Machine-learning estimates, not calculations

{"formula": "chalcopyrite AgInTe2(001) on a cubic CaSe(100) substrate", "xc": "ML-r2SCAN+rVV10", "work of separation [J/m²]": 0.25}
{"formula": "I-42d CuInTe2(110) on Pm-3m CsBr(110)", "xc": "ML-r2SCAN+rVV10", "work of separation [J/m²]": 0.26}
{"formula": "P63/mmc Zr2InN(0001) on C2/c Cu6Sn5(110)", "xc": "ML-r2SCAN+rVV10", "work of separation [J/m²]": 3.29}
{"formula": "bct In(001) on a SiO2(001) (P41212) substrate", "xc": "ML-r2SCAN+rVV10", "remark": "this method failed a lab check: work of separation", "work of separation [J/m²]": 1.1}
{"formula": "sodalite-type Ca4Al6O13(100) on a tetragonal LaOF(001) substrate", "xc": "ML-r2SCAN+rVV10", "work of separation [J/m²]": 0.81}
{"formula": "hexagonal Ru(10-10) on a tetragonal TiAl3(101) substrate", "xc": "ML-r2SCAN+rVV10", "work of separation [J/m²]": 4.89}
{"formula": "CaFe2O4-type SrY2O4(001) on an orthorhombic SrCaSi(100) substrate", "xc": "ML-r2SCAN+rVV10", "work of separation [J/m²]": 0.91}
{"formula": "trigonal Ti3O(10-11) on an orthorhombic Ca2SiO4(100) substrate", "xc": "ML-r2SCAN+rVV10", "remark": "this method failed a lab check: work of separation", "work of separation [J/m²]": 1.43}